These calculated values have been blurred a little, so none is exact

We ran approximate HSE06 on Mg occupying one B site next to an empty N lattice site in cubic BN (remark: v_N can rearrange into a lower defect) and found that its binding energy associated with Mg_B(-1) + v_N(+1) → Mg_B–v_N(0) is 3.3 eV.

We ran approximate HSE06 on the Ag_Si-H_i pair in diamond cubic Si and found that its fixed-charge binding energy (q = 0) is 1.5 eV.

When interstitial magnesium diffusion in SiC (space group P63mc) (4H, charge +2) is calculated with approximate HSE06, the migration energy (within the (0 0 1) plane) is 2.71 eV.

We ran approximate HSE06 on zinc substituting for aluminum beside substitutional nitrogen on the oxygen sublattice in sapphire (Al2O3) and found that its binding energy for all-neutral constituents is 1.18 eV.

We ran approximate r2SCAN on Sn(i) with charge +4 in wurtzite GaN (remark: In r2SCAN a form with the displaced host atom further from the guest, or the host further rearranged, lies up to 0.5 eV below the lowest compact form) and found that its migration energy (within the (0 0 1) plane) is 2.01 eV.

We ran approximate r2SCAN on vacancy-mediated W_Rh (V_Rh partner) in fcc Rh and found that its migration barrier (in all three dimensions) is 1.79 eV.

When an empty W lattice site and N substituting for Se on neighbouring sites in 2H-WSe2 (space group P63/mmc) is calculated with approximate HSE06, the binding energy (attraction positive) for N_Se(-1) + v_W(-1) → N_Se–v_W(-2) is -0.8 eV.

We ran approximate HSE06 on a complex of Ga at a Hf site and Y replacing a Zr atom in Hf0.5Zr0.5O2 in hafnia's polar orthorhombic form, with Hf and Zr in alternate (001) planes and found that its binding energy (attraction positive) for Ga_Hf(-1) + Y_Zr(-1) → Ga_Hf–Y_Zr(-2) is -0.21 eV.

We ran approximate HSE06 on substitutional Mg on the Si sublattice beside substitutional Ge on the Si sublattice in alpha-quartz SiO2 (space group P3221) and found that its binding energy (positive if they attract) (Ge_Si(0) + Mg_Si(-2) → Ge_Si–Mg_Si(-2)) is 0.24 eV.

When the nearest-neighbour pair of Ga at a site normally held by As and Ga on the As sublattice in zinc-blende GaAs is calculated with approximate HSE06, the binding energy (positive if they attract) (Fermi level at the conduction band's bottom) is -0.63 eV.

We ran approximate HSE06 on the Al_Zn-V_Ga complex in InGaZnO4 (space group P2/m) (an ordered alloy) (remark: the host may rearrange around Al_Zn–v_Ga(+1); Al_Zn–v_Ga(-2) can rearrange into a lower defect; Al_Zn–v_Ga can rearrange into a lower defect) and found that its E(+1/-2) − E_VBM is 1.78 eV.

When substitutional Al on the Y site adjacent to one Hf atom in place of a host Y atom in cubic Y2O3 (space group Ia-3) is calculated with approximate HSE06, the ε(+2/+1) − E_V is 0.74 eV.